Predictions of a model fitted to DFT for possibly hypothetical materials (not simulated directly)

Task: estimate the ML-r2SCAN+U result for TcMoPb2F10 (space group P-4).
Answer: predicted VBM–CBM gap 2.92 eV

Q: What does ML-r2SCAN+rVV10 give for Pb3Rh2Te3 (space group R-3)?
A: The predicted VBM–CBM gap is 0.00 eV.

Q: What does ML-r2SCAN give for Ni1 O5 Si1 Zr1 (space group P2_1/c)?
A: The predicted VBM–CBM gap is 2.68 eV.

Q: What does ML-r2SCAN+rVV10 give for Au1 Se4 Ta1 (space group P6_3/mmc)?
A: The predicted VBM–CBM gap is 0.00 eV.

Q: What does ML-r2SCAN+rVV10 give for La3 Sb1 Se2 (space group R-3m)?
A: The predicted VBM–CBM gap is 0.00 eV.

Q: What does ML-r2SCAN give for In1 S6 Sm3 (space group Pnnm) (remark: 4f levels left out)?
A: The predicted VBM–CBM gap is 1.23 eV.

Q: What does ML-r2SCAN+U give for Ni2 O4 Si1 (space group Fddd)?
A: The predicted VBM–CBM gap is 3.38 eV.

Q: What does ML-r2SCAN give for Ga3 Ni3 S8 (space group R-3m)?
A: The predicted VBM–CBM gap is 0.00 eV.

Q: What does ML-r2SCAN give for Ir1 Pt1 Ti3 (space group Pnc2)?
A: The predicted VBM–CBM gap is 0.00 eV.

Q: What does ML-r2SCAN+rVV10 give for Al2 S2 Se1 Sn4 Ti1 (space group R-3m)?
A: The predicted VBM–CBM gap is 0.00 eV.

Task: estimate the ML-r2SCAN result for B8 Ir2 Rh4 Ti7 (space group Pm).
Answer: predicted VBM–CBM gap 0.00 eV

Task: estimate the ML-r2SCAN result for Ga3 Ge1 Mo12 (space group P6_3).
Answer: predicted VBM–CBM gap 0.00 eV

Task: estimate the ML-r2SCAN+rVV10 result for Br1 Cl1 O1 Os1 (space group Imm2).
Answer: predicted VBM–CBM gap 0.55 eV

Q: What does ML-r2SCAN+rVV10 give for Mg3 Pt6 S2 Si1 Y4 (space group Cmcm)?
A: The predicted VBM–CBM gap is 0.00 eV.

Q: What does ML-r2SCAN give for Ag2 Cu3 Pt2 (space group I4/mmm)?
A: The predicted VBM–CBM gap is 0.00 eV.

Task: estimate the ML-r2SCAN+rVV10 result for TlErCaCl6 (space group P312) (remark: 4f levels left out).
Answer: predicted VBM–CBM gap 4.69 eV

Q: What does ML-r2SCAN give for F8 Li2 Pb1 Sr1 (space group C2/m)?
A: The predicted VBM–CBM gap is 3.80 eV.

Task: estimate the ML-r2SCAN result for Au1 In4 Sr1 (space group Pmma).
Answer: predicted VBM–CBM gap 0.00 eV

Q: What does ML-r2SCAN give for Cr2 N3 W2 (space group P-3m1)?
A: The predicted VBM–CBM gap is 0.00 eV.

Q: What does ML-r2SCAN give for Br1 O3 Se1 Tb1 (space group P2_1) (remark: 4f levels left out)?
A: The predicted VBM–CBM gap is 4.35 eV.

Task: estimate the ML-r2SCAN0 result for Gd8 Mo1 O28 Si7 (space group Cm).
Answer: predicted VBM–CBM gap 4.30 eV

Q: What does ML-OFR2 give for B1 Cr4 Sc2 Si2 V2 (space group R3m)?
A: The predicted VBM–CBM gap is 0.00 eV.

Q: What does ML-r2SCAN give for As1 Cu1 Na2 (space group Cmcm)?
A: The predicted VBM–CBM gap is 0.91 eV.

Q: What does ML-r2SCAN give for Nb4C3SCl (space group R3m)?
A: The predicted VBM–CBM gap is 0.00 eV.